{"formula": "IrGa deposited on InAlAs2(001)", "xc": "ML-r²SCAN with HSE06 band edges", "remark": "this method failed a lab check", "Φ_Bn [eV]": 0.55}
{"formula": "Mo2S3 deposited on α-Ga2O3(0001)", "xc": "ML-r²SCAN with HSE06 band edges", "remark": "this method failed a lab check", "Φ_Bn [eV]": 1.86}
{"formula": "Nb5Si3 deposited on 6H-SiC(000-1)", "xc": "ML-r²SCAN with HSE06 band edges", "remark": "this method failed a lab check", "Φ_Bn [eV]": 1.21}
{"formula": "CaGe on Ga2AsP(110)", "xc": "ML-r²SCAN with HSE06 band edges", "remark": "this method failed a lab check", "Φ_Bn [eV]": 0.93}
{"formula": "LaIr5 on Ge(111)", "xc": "ML-r²SCAN with HSE06 band edges", "remark": "this method failed a lab check", "Φ_Bn [eV]": 0.59}
{"formula": "ScH2 deposited on Ge(001)", "xc": "ML-r²SCAN with HSE06 band edges", "remark": "this method failed a lab check", "Φ_Bn [eV]": 0.38}
{"formula": "GdSi deposited on c-BN(001)", "xc": "ML-r²SCAN with HSE06 band edges", "remark": "this method failed a lab check; 4f levels left out", "Φ_Bn [eV]": 3.34}
{"formula": "VNi3 deposited on Ge(110)", "xc": "ML-r²SCAN with HSE06 band edges", "remark": "this method failed a lab check", "Φ_Bn [eV]": 0.53}
{"formula": "Ta2AlC deposited on SiGe(110)", "xc": "ML-r²SCAN with HSE06 band edges", "remark": "this method failed a lab check", "Φ_Bn [eV]": 0.46}
{"formula": "ReB2 on SiGe(110)", "xc": "ML-r²SCAN with HSE06 band edges", "remark": "this method failed a lab check", "Φ_Bn [eV]": 0.58}
{"formula": "ScB2 on AlGaN2(0001)", "xc": "ML-r²SCAN with HSE06 band edges", "remark": "this method failed a lab check", "Φ_Bn [eV]": 2.08}
{"formula": "TiIr deposited on ZnSe(001)", "xc": "ML-r²SCAN with HSE06 band edges", "remark": "this method failed a lab check", "Φ_Bn [eV]": 1.05}